Surrogate-model predictions

monoclinic HfO2 in P21/c, B_Hf substitutional defect and a single C atom replacing O side by side by surrogate HSE06 (remark: shallow levels aren't counted) => +5/+3 level below the conduction band minimum 3.67 eV
C in Fd-3m, nearest-neighbour pair of one Si atom in place of a host C atom and Li at an interstitial site by ML-HSE06 => binding energy for Si_C(0) + Li_i(0) → Si_C–Li_i(0) 0.49 eV
quartz-type GeO2, nearest-neighbor pair of an extra, interstitial O atom and a Li interstitial by ML-predicted HSE06 (remark: shallow levels aren't counted) => transition level above valence band (+2/+1) 0.56 eV
monoclinic ZrO2 in P21/c, C_O-In_Zr pair by ML-estimated HSE06 => neutral binding energy 3.12 eV
SrTiO3 in I4/mcm, interstitial Ni diffusion, tetragonal, charge +2 by surrogate HSE06 => kinetic barrier to long-range diffusion 1.98 eV
β-Ga2O3, complex of a C_O substitution and tellurium in place of one oxygen atom by surrogate HSE06 => neutral complex dissociation energy 1 eV
zinc-blende GaAs, O_As substitutional defect adjacent to Sr occupying one Ga site by estimated HSE06 (remark: shallow levels aren't counted) => (0/-2) level measured from the valence band maximum 1.26 eV
anatase TiO2, F on O's site next to Fe on Ti's site by ML-estimated HSE06 (remark: shallow levels aren't counted) => E(0/-1) − E_VBM 3.33 eV
SiC in F-43m, Nb migration by the interstitial mechanism, 3C, charge +4 by ML-estimated r2SCAN => migration barrier 2.67 eV
InGaZnO4 in P2/m, Sr_Ga-Li_i pair, an ordered alloy by ML-estimated HSE06 => pair binding energy for a Fermi level at the valence band's top -0.15 eV
bixbyite In2O3, Ca in place of one In atom paired with Si at an In site by estimated HSE06 => energy lowering upon pairing, Ca_In(+1) + Si_In(+1) → Ca_In–Si_In(+2) 0.77 eV
wurtzite BeO, Pt_i, q = +1 by estimated r2SCAN => activation energy for migration 1.1 eV
silicon, Au on the Si sublattice immediately neighbouring one Au atom in place of a host Si atom by surrogate HSE06 (remark: shallow levels aren't counted) => energy of the -1/-2 transition above the valence band top 0.98 eV
HfZrO4 in Pc, single Ga atom replacing Hf directly beside a single O interstitial, an ordered alloy by ML-predicted HSE06 => neutral-state association energy 0.85 eV
wurtzite ZnO in P63mc, one Mg atom in place of a host Zn atom directly beside substitutional Mg on the Zn site by ML-HSE06 => association energy for Mg_Zn(0) + Mg_Zn(0) → Mg_Zn–Mg_Zn(0) -0.01 eV
diamond-cubic Ge in Fd-3m, single Te atom replacing Ge and interstitial Li side by side by ML-predicted HSE06 (remark: shallow levels aren't counted) => transition level above valence band (+3/+1) 0.44 eV
InP, complex formed by In-site Si and vanadium in an interstitial position by estimated HSE06 => pair binding energy ((Si_In–vanadium_i)^{×} formed from Si_In^{•} + vanadium_i^{×} + e⁻, positive if bound) 0.35 eV
cubic Y2O3, Ge on the Y site next to La on the Y site by surrogate HSE06 => binding energy in the neutral charge state 0.2 eV
rutile SnO2, complex of a gallium atom occupying a tin site and substitutional phosphorus on the tin sublattice by estimated HSE06 => fixed-charge binding energy for Ga_Sn(-1) + P_Sn(+1) → Ga_Sn–P_Sn(0) 0.58 eV
corundum (Al2O3), complex of an extra, interstitial Cl atom and a H interstitial by ML-predicted HSE06 => binding energy (positive if they attract) (Cl_i(0) + H_i(+1) → Cl_i–H_i(+1)) 0.66 eV
orthorhombic Si2N2O, C on N's site next to Zr on Si's site by ML-HSE06 => defect-pair binding energy for C_N(+1) + Zr_Si(0) + h⁺ → C_N–Zr_Si(+2) 0.04 eV
α-quartz SiO2, nearest-neighbour pair of the As-on-O substitution and the Ge-on-Si substitution by ML-predicted HSE06 => pair binding energy (As_O(+1) + Ge_Si(0) → As_O–Ge_Si(+1)) 0.82 eV
β-Si3N4, substitutional Nb on the Si site directly beside one K atom in place of a host Si atom by ML-estimated HSE06 (remark: shallow levels aren't counted) => ε(-3/-4) referenced to the valence band edge 5.54 eV
YOF, As on interstitial sites in charge state +3, rhombohedral by estimated r2SCAN => activation energy for migration 1.54 eV